Estimates for ideal, clean interfaces

Crystal  Functional  Remark  Work of separation W_sep [J m⁻²]
film of CoGe(001) (C2/m) on Mg2Ge(110) (Fm-3m)  ML-predicted r2SCAN+rVV10  this method failed a lab check: work of separation  2.24
film of Pa(110) (I4/mmm) on TaO2(110) (P42/mnm)  ML-predicted r2SCAN+rVV10  -  3.36
P-3m1 Sb2Te(0001) on Pnma TlAgTe(001)  ML-predicted r2SCAN+rVV10  this method failed a lab check: work of separation  0.24
Fd-3m HfW2(100) on P63mc MgTe(11-20)  ML-predicted r2SCAN+rVV10  this method failed a lab check: work of separation  2.19
film of YCo5(11-21) (P6/mmm) on Hf(0001) (P63/mmc)  ML-predicted r2SCAN+rVV10  -  4.45
P4/nmm BiOBr(001) on Cmme Pb2OClF(111)  ML-predicted r2SCAN+rVV10  -  0.24
film of RuSb2(010) (Pnnm) on CdCl2(0001) (R-3m)  ML-predicted r2SCAN+rVV10  -  0.25
film of KErS2(0001) (R-3m) on PbTiO3(100) (P4mm)  ML-predicted r2SCAN+rVV10  -  0.47
film of Yb(100) (Fm-3m) on Cs2PbCl6(100) (Fm-3m)  ML-predicted r2SCAN+rVV10  this method failed a lab check: work of separation  1.98
film of LiZn(100) (Fd-3m) on SrTiO3(100) (Pm-3m)  ML-predicted r2SCAN+rVV10  this method failed a lab check: work of separation  1.56
film of GaP(110) (F-43m) on CaZrO3(100) (Pnma)  ML-predicted r2SCAN+rVV10  -  1.46
Ti-terminated orthorhombic perovskite-type CaTiO3(010)–Mo(110) interface  ML-predicted r2SCAN+rVV10  this method failed a lab check: a work of adhesion's change between two substrates  2.04